# Output of a DFT surrogate (not simulated directly)

Formula  Functional  Electron injection barrier [eV]
CoAl(110) on ThO2(111) (fluorite structure)  ML-r²SCAN+rVV10 with HSE06 band edges  2.44